Surrogate-model predictions

P-6m2 TaN(10-10) on P63/mmc InSe(0001) | surrogate r2SCAN+rVV10 (remark: this method failed a lab check: work of separation) | work of separation 0.3 J/m²